Estimates, from a fitted model

Columns: ML-estimated formation energy [eV/atom]; ML-estimated characteristic Debye temperature [K]
BCl7Mn2, -1.40, 190
europium oxide fluoride, -3.81, 360
diyttrium tritelluride, -1.61, 210
F5B6, -1.71, 340
Ba0.2Co0.8O, -1.59, 340
BiS0.79Te0.21Cl, -0.67, 160
scandium sesquiselenide (Pnma), -1.90, 290
P42/mnm GaS2, -0.73, 280
Zn2SiS4, -0.97, 340
Ia-3d La3Al5O12, -3.63, 610
GeTi, -0.68, 470
EuTmSb2, -1.21, 200
KEuI3, -1.81, 120
Tl(CoTe)2, -0.14, 160
FeIrCo2, -0.09, 350
Immm Ce2MnTe3, -1.38, 190
CeSbO4F, -2.75, 380
Hf5S3, -1.30, 310
lithium scandium tetrafluoride, -3.93, 490
Zr2Sn, -0.66, 330
LiCu3Se2, -0.50, 230
NiC2, 0.33, 630
MnP3, -0.35, 620
Zr0.78Sc0.25Li2, 0.02, 290
P21/c B2Te3, 0.08, 180
manganese(IV) chloride, -0.97, 190
Mn7SnO12, -2.00, 510
nickel(IV) oxide, -0.77, 470
Y4Se5, -2.13, 270
CdBr, -0.80, 140
LaIr, -0.65, 170
CsIF2, -1.98, 140